Machine-learning estimates, not calculations

## m-HfO2, Hf-site Re paired with O-site N
ML-estimated HSE06 results
remark: shallow levels aren't counted
trap level Et − Ev (+2/+1): 2.45 eV

## ceria (CeO2) (Fm-3m), Cu in an interstitial position paired with Ce-site Si
ML-estimated HSE06 results
remark: shallow levels aren't counted
trap level Et − Ev (+1/0): 3.23 eV